Estimated by a model fitted to DFT

crystal  space group  case  method  remark  result
wurtzite AlN  P63mc  B on Al's site next to Mn on Al's site  ML-estimated HSE06  -  E_bind (positive means attraction) for (B_Al-Mn_Al) (q = 0) from B_Al (q = 0) + Mn_Al (q = 0) 0.26 eV
cubic silicon (Si)  Fd3̄m, no. 227  lutetium interstitial migration, diamond-cubic, 1+ charge state  ML-r²SCAN  -  migration barrier 1.82 eV
4H-silicon carbide  -  (P_C + Pd_Si) complex  estimated HSE06  shallow levels aren't counted  acceptor ionization energy (0/1-) 1.87 eV
tetragonal zirconium silicate (ZrSiO₄)  I4₁/amd, no. 141  (Lu_Si + Hᵢ) complex  surrogate HSE06  shallow levels aren't counted  (2+/1+) double donor level above the valence band 0.29 eV
β-gallium(III) oxide  -  (Mg_Ga + Nᵢ) complex  ML-predicted HSE06  -  E_bind (positive means attraction) for Fermi level at the conduction band minimum -0.22 eV
cubic zinc telluride (ZnTe)  F4̄3m, no. 216  V_Te-mediated S_Te diffusion, zinc-blende, 2+ charge state  ML-predicted HSE06  -  migration barrier 1.41 eV
zinc blende indium phosphide  -  (Hf_In + Sc_In) complex  surrogate HSE06  -  E_bind (positive means attraction) for (Hf_In-Sc_In) (q = +1) from Hf_In (q = +1) + Sc_In (q = 0) 0 eV
monoclinic IGZO (InGaZnO₄)  P2/m, no. 10  (Mg_Zn + Ta_In) complex, ordered mixed crystal  estimated HSE06  -  E_bind (positive means attraction) for (Mg_Zn-Ta_In) (q = +2) from Mg_Zn (q = 0) + Ta_In (q = +2) 0.06 eV
hexagonal silicon nitride (Si₃N₄)  P6₃/m, no. 176  antimony interstitial migration, β-phase, 1- charge state  ML-predicted r²SCAN  -  migration barrier 0.29 eV
rutile germania  -  (Al_Ge + Mn_Ge) complex  estimated HSE06  shallow levels aren't counted  acceptor ionization energy (0/1-) 1.67 eV
alpha-aluminum oxide  -  (Ca_Al + Oᵢ) complex  estimated HSE06  shallow levels aren't counted  acceptor ionization energy (0/1-) 1.89 eV
tetragonal rutile tin dioxide  -  (Be_Sn + P_O) complex  ML-HSE06  -  E_bind (positive means attraction) for Fermi level at the valence band maximum 4.5 eV